Approximate values from a learned model for possibly hypothetical materials (not first-principles results).

Compound	Symmetry	Case	Method	Remark	Result
Mg8Zn3GaPd4	Cm	-	ML-r2SCAN	-	formation energy from the elements -0.4 eV atom⁻¹
Zr8Ru2N5	P4/mmm	(210) surface	ML-RPBE	-	RPBE-calculated nitrogen adsorption energy ΔE_N* -1.9 eV
β-In$_{0.5}$Al$_{0.5}$GaO$_3$/β-Al$_{1.25}$In$_{0.5}$Ga$_{0.25}$O$_3$ heterostructure, (001) orientation, at the in-plane lattice constant of β-Al$_{1.25}$Ga$_{0.75}$O$_3$	-	-	an ML model of a dielectric-dependent hybrid+SOC	this method failed a lab check	valence band offset of β-Al$_{0.5}$In$_{0.5}$GaO$_3$ with respect to β-Al$_{1.25}$In$_{0.5}$Ga$_{0.25}$O$_3$ 0.3 eV
amorphous Si$_{0.58}$B$_{0.3}$Ca$_{0.12}$O$_{1.73}$	-	-	ML-r2SCAN with HSE06's shift	a learned potential made the glass; this method failed a lab check	estimated optical gap E$_{opt}$ from Tauc extrapolation 7.2 eV
amorphous As$_{29}$Sb$_{16}$Se$_{55}$	-	-	ML-r2SCAN	a learned potential made the glass	static dielectric constant ε$_0$ 16
LaRh$_3$/In$_2$AsP (001) contact	-	-	ML-r2SCAN	-	areal energy density of the interface -0.7 J m-2
mullite-type Bi$_2$Al$_4$O$_9$ (010) deposited on SrPtF$_6$ (01$\bar{1}$2) (R$\bar{3}$)	-	-	ML-r2SCAN+rVV10 with HSE06 band edges	-	valence band offset of Bi$_2$Al$_4$O$_9$ with respect to SrPtF$_6$ 1.8 eV
Y$_2$RhPtGa$_4$(100)	Amm2	-	an ML model of the study of adsorption in HSE06 (starting from r2SCAN+rVV10's structures)	-	HSE06 adsorption energy of CO -1.6 eV
Ti$_3$CaN(011)	Cmcm	-	ML-r2SCAN+rVV10	-	vacuum work function 3.4 eV
InVO$_3$(001)	P$\bar{1}$	-	ML-r2SCAN+U+rVV10	-	E$_{surf}$ 1.1 J m-2
Cu	-	single zinc impurity atom	ML-r2SCAN	-	enthalpy of dissolution of the solute from its elemental form -0.3 eV
amorphous Ge$_{0.85}$Hf$_{0.15}$O$_2$	-	-	ML-r2SCAN	a learned potential made the glass	static dielectric constant ε$_0$ 7.2